Surrogate-model predictions (not simulated directly)

Crystal	Symmetry	Functional	Result
Pb15SnO17	Pmm2	ML-r2SCAN+rVV10 and r2SCAN	largest shear thickness coupling k2 0.4 %
F-43m GaAs(110) on Pm-3m Ca3SnO(100)	-	ML-r2SCAN+rVV10	interface dipole 2.10 eV
Rb2TlAlF6	Fm-3m	ML-r2SCAN	predicted least direct gap 5.88 eV
MnAlVO4	Imma	ML-r2SCAN+U	vibrational free energy (50 K) 74.5 meV/atom
KRb2Ca3Se3Br3	P2/m	ML-r2SCAN+rVV10	hole density of states mass 2.21 m_e
Sc13Sn2	P-1	ML-r2SCAN	resistivity times mean free path along best axis 31.8 ×10⁻¹⁶ Ω m²
DyNiGa5	P4/mmm	ML-r2SCAN	daylight through a 10 nm film 14.7 %
La6Tm2CdAu6	P4/mbm	ML-r2SCAN	plasmonic quality −ε1/ε2 at 633 nm 0.63